Within ML-r2SCAN and r2SCAN+rVV10, Rb2PdI2Cl4 (P-1) is found to have a high-frequency relative permittivity of 6.25.
Within ML-r2SCAN+rVV10, tetragonal Cu₂LiPS₄ (I4̄, no. 82) is found to have a bulk modulus B_0 of 70 GPa.
Within ML-r2SCAN with HSE06 band edges, Ga_Al in hexagonal Ba₃AlO₃P (P6₃/mmc, no. 194) (remark: further charges may be stable) is found to have an E(0/1-) - E_VBM of 2.14 eV.
tetragonal mercury(II) molybdate (I4₁/a, no. 88) was studied in ML-r²SCAN, where its high-frequency relative permittivity equals 5.24.
Within ML-HSE06, monoclinic B₃Rb₂AtO₆ (C2/m, no. 12) is found to have an estimated band gap of 2.95 eV.
a film of cubic Ca₃SnO(110) on tetragonal MgTa₂O₆(101) was studied in ML-r2SCAN+rVV10 (remark: this method failed a lab check), where its ideal work of separation (W_sep) equals 1.22 J/m2.
Within ML-LDA, tetragonal Co₂₈Al₁₄Gd₃Na₇Te₁₈ (P4/mmm, no. 123) is found to have a bulk modulus B_0 of 64 GPa.
The (021) surface of monoclinic Ti₆N₅ (C2/m, no. 12) was studied in ML-LDA, where its E_vac − E_F equals 3.45 eV.
Within ML-r2SCAN with HSE06 band edges, the TaB₂–Si(111) interface (remark: this method failed a lab check) is found to have a Schottky barrier height for electrons of 0.52 eV.
Within ML-r2SCAN with HSE06 band edges, Hᵢ in orthorhombic zinc orthostannate (Imma, no. 74) (in the growth limit that most favours this defect) (remark: further charges may be stable) is found to have a formation energy with the Fermi level at midgap of 0.01 eV.
an a-SnS₂/Si₃Ge stack was studied in ML-r2SCAN with hybrid band edges (remark: a learned potential made the glass; this method failed a lab check), where its conduction-edge offset (SnS₂ minus Si₃Ge) equals 0.33 eV.
Within ML-r²SCAN, amorphous GaAsSe (atomic ratio Ga:As:Se = 42:12:46) (remark: a learned potential made the glass) is found to have a zero-frequency dielectric constant of 12.6.
Within ML-r2SCAN+rVV10 with HSE06 band edges, the hexagonal WS₂(0001)/4H SiC(0001)B interface, fit 2 is found to have a valence band offset E_v(WS₂) − E_v(SiC) of 0.13 eV.
Within ML-r2SCAN+rVV10, the MgAl₂Te₄ homobilayer (remark: this method failed a lab check) is found to have a work of adhesion (W_ad) of 0.226 J/m2.
Sc2PdAl6 (P-3m1) was studied in ML-PBEsol + spin-orbit coupling, where its ρ(300 K) equals 28.8 μΩ-cm.
The (101) surface of monoclinic YSiBr₅ (P2₁/m, no. 11) was studied in ML-r2SCAN+rVV10, where its ionisation energy equals 6.12 eV.
V_S⁰ in rhombohedral SnAs₂S₆ (R3, no. 146) (S-rich) was studied in ML-r²SCAN, where its formation energy E_f equals 0.76 eV.
rhombohedral MoZnF₆ (R3̄, no. 148) was studied in ML-r2SCAN+U, where its estimated band gap equals 1.87 eV.
Within ML-r2SCAN+rVV10, amorphous Si69B22Al9 oxide (remark: a learned potential made the glass) is found to have a formation energy per atom of -2.89 eV/atom.
the cubic MgSe(100)/tetragonal ZnCN₂(110) interface was studied in ML-r2SCAN+rVV10 with HSE06 band edges, where its valence band offset E_v(MgSe) − E_v(ZnCN₂) equals 1.41 eV.
Within ML-r2SCAN+U, rhombohedral Ni₂NaClO₆ (R3, no. 146) is found to have a CBM effective mass of 6.5 m₀.
Within ML-HSE06, EuGdNb2V2O13 (R-3) is found to have a high-frequency relative permittivity of 3.95.
the Ge₀.₈₇₅Sn₀.₁₂₅/Si₀.₄₃₇₅Ge₀.₅₆₂₅ interface, strained to Ge (001) was studied in ML-HSE06 + spin-orbit coupling (remark: this method failed a lab check), where its conduction band offset E_c(Si₀.₄₃₇₅Ge₀.₅₆₂₅) − E_c(Ge₀.₈₇₅Sn₀.₁₂₅) equals -0.21 eV.
the ZnS₀.₁₈₇₅Se₀.₈₁₂₅/In₀.₅Al₀.₃₁₂₅Ga₀.₁₈₇₅P interface, strained to Ge (001) was studied in ML-HSE06 + spin-orbit coupling (remark: this method failed a lab check), where its conduction band offset E_c(In₀.₅Al₀.₃₁₂₅Ga₀.₁₈₇₅P) − E_c(ZnS₀.₁₈₇₅Se₀.₈₁₂₅) equals 0.18 eV.